Mg2MoO5 (13-1) surface in Cc, no. 9
functional: ML-r2SCAN meta-GGA
surface energy: 0.93 J/m²

Sn4Sb2Te in R-3m
functional: ML-r²SCAN+rVV10
bulk modulus: 45.4 GPa

TiZrC2 in P63/mmc, (10-10) surface
functional: ML-r2SCAN meta-GGA
work function: 3.98 eV

Zr in P63/mmc, dilute Ru solute
functional: ML-r2SCAN meta-GGA
heat of solution from its element: 0.43 eV

GeSc2Se in R-3m, no. 166
functional: ML-r2SCAN meta-GGA
resistivity at 300 K: 24.0 μΩ cm

Pd3Pt4Ag2 in P3m1
functional: ML-r2SCAN meta-GGA
bulk modulus: 202 GPa

O3Pr3Sb in C2/m, no. 12, vacant oxygen site
functional: ML-HSE06 hybrid DFT
remark: further charges may be stable; 4f levels left out
transition level above valence band (0/-1): 0.60 eV

Br2C2SnTe2Tm4 in P-3m1, no. 164
functional: ML-r²SCAN+rVV10
formation energy: -1.31 eV per atom

Al3Ti2 (121) surface in P4/m, no. 83
functional: ML-r2SCAN meta-GGA
work function: 4.38 eV

Nd7O18Sm4Y in I-4, no. 82
functional: ML-r2SCAN meta-GGA
remark: without LO-TO splitting
highest zone-center phonon frequency: 554 cm⁻¹

Cl4I6Rb8Sc2Te (21-31) surface in R-3c, no. 167
functional: ML-r²SCAN+rVV10
surface energy: 0.24 J/m²

Ca5Si3 contact to Ge(110)
functional: ML-r²SCAN with HSE06 band edges
remark: this method failed a lab check
electron barrier: 0.63 eV